Formula  Space group  Case  Theory  Remark  Result
V2C on CdS(0001)  -  -  ML-r²SCAN with HSE06 band edges  this method failed a lab check  n-type Schottky barrier height -0.19 eV
BaCa6O(AsO4)4  R-3m  -  ML-DFT-r2SCAN  -  effective mass of electrons 0.51 m0
Ge2HfAs3  C2/m  Se on As's site  ML-r²SCAN+rVV10 with HSE06 band edges  further charges may be stable  (+1/0) level relative to the valence band maximum 0.72 eV
BaSi on 3C-SiC(110)  -  -  ML-r²SCAN with HSE06 band edges  this method failed a lab check  n-type Schottky barrier height 0.53 eV
Ca2 O6 Sc1 V1  P2₁/c  -  ML-DFT-r2SCAN  without LO-TO splitting  top zone-centre optical mode 791 cm^-1
In2 S4 Te1  P4₂/mcm  substitutional nitrogen on the sulfur site (NS)  ML-r²SCAN with HSE06 band edges  further charges may be stable  (+1/0) level relative to the valence band maximum 0.40 eV
amorphous Ge45Sb6Se33Te16  -  -  ML-r²SCAN+rVV10  a learned potential made the glass  formation energy per atom (E_form) -0.05 eV per atom
amorphous In70Ga19Ni11 oxide  -  -  ML-r²SCAN+rVV10  a learned potential made the glass  E-modulus 109 GPa